Estimates, from a fitted model

ML-estimated high-frequency permittivity:
Ge3P4 11.9
F7SeTl 2.53
Li2Ca(WO4)2 3.71
Mg4Sc6Se13 6.1
Al0.9In0.1N [P63mc] 4.34
LaGaN2 6.8
Ba3MoN4 5.6
SrTi0.87Zr0.13O3 5.2